Estimated by a model fitted to DFT

{"compound": "PtIn2 (110) with a PdHg (111) overlayer", "method": "ML-estimated r2SCAN+rVV10", "interface separation energy [J/m²]": 2.17}